compound & symmetry & case & functional & remark & result \\
\hline
Rb2GdScO4 & P-31m & Ti on Sc's site, in the growth that favours it most & ML-r2SCAN with HSE06 band edges & further charges may be stable & formation energy (E_F = E_g/2) -0.23 eV \\
cubic CuGa5S8 & #216 & P substituting for S & an ML model of the study of a defect (r2SCAN, against HSE06's band edges) & further charges may be stable & mid-gap defect formation energy in the most favourable chemical-potential limit 1.03 eV \\